ML estimates for materials that may not exist:

Q: What does ML-r2SCAN+D3 give for a-As14Si9Se77 (remark: a learned potential made the glass)?
A: The ΔEf is -0.08 eV per atom.

Task: estimate the ML-r2SCAN+D3 result for a-S48As22Si10Te20 (remark: a learned potential made the glass).
Answer: ΔEf -0.19 eV per atom

Q: What does ML-r2SCAN+D3 give for amorphous As6Ga6Se70Te18 (remark: a learned potential made the glass)?
A: The ΔEf is -0.01 eV per atom.

Task: estimate the ML-DFT-r2SCAN result for amorphous Si69Ta17Al14 oxynitride with 27% N (remark: a learned potential made the glass).
Answer: ΔEf -2.34 eV per atom

Task: estimate the ML-DFT-r2SCAN result for amorphous 57.6SiO2–17.6Y2O3–24.7SrO (mol%) (remark: a learned potential made the glass).
Answer: ΔEf -3.31 eV per atom

Q: What does ML-DFT-r2SCAN give for a-Si0.52Y0.35Al0.13O1.153N0.405 (remark: a learned potential made the glass)?
A: The ΔEf is -2.74 eV per atom.

Q: What does ML-DFT-r2SCAN give for amorphous 36.9Al2O3–46.2SiO2–16.9Sc2O3 (mol%) (remark: a learned potential made the glass)?
A: The ΔEf is -3.18 eV per atom.

Q: What does ML-r2SCAN+D3 give for amorphous Si55Se45 (remark: a learned potential made the glass)?
A: The ΔEf is -0.27 eV per atom.